Rough figures, taken from calculations and perturbed at random.

The approximate HSE06 with spin–orbit coupling prediction for the valence band lineup (Si₀.₂₅Ge₀.₇₅ measured from Ge) of Si0.25Ge0.75/Ge on Ge(110) is -0.09 eV.
Approximate HSE puts the (2+/1+) double donor level below the conduction band for an oxygen divacancy in monoclinic hafnium(IV) oxide (P2₁/c) at about 2.7 eV.
For Ge on (001)-oriented Si₀.₂₅Ge₀.₇₅ with As occupying Ge or Si lattice sites at the interface (1.59×10¹⁴/cm²) (remark: the alloy is an ordered stand-in), the approximate r²SCAN segregation energy relative to bulk germanium is about 0.0 eV.
According to approximate PBE0, the (0/2-) transition level above the valence band for a hydrogen interstitial defect paired with a hydrogen interstitial defect in sapphire (aluminum(III) oxide) equals about 7.89 eV.
Property: metastable (1+/0) donor level below the conduction band; system: substitutional cadmium on the indium site paired with substitutional cadmium on the indium site in zinc-blende indium monophosphide (F4̄3m) (remark: the host may rearrange around Cd_In–Cd_In(+1); the host may rearrange around Cd_In–Cd_In(0)); approximate HSE value: 1.7 eV.
Our approximate HSE estimate of the segregation energy relative to bulk silicon for bismuth substituted for germanium or silicon at the interface of Ge grown on Si(001) (1.69×10¹⁴/cm²) is about 0.03 eV.
Entry for largely disordered CuTi on a ZrO₂ substrate, interfacial oxygen 4.5 nm⁻² (remark: a learned potential made the glass): approximate r²SCAN W_sep (unrelaxed) = 4.05 J/m².
When substitutional oxygen on the nitrogen site paired with substitutional beryllium on the gallium site in wurtzite gallium mononitride is treated with approximate r²SCAN, the lowest energy found at a separation of 3.73 Å relative to the nearest-neighbor pair (charge state 0) is about 0.38 eV.
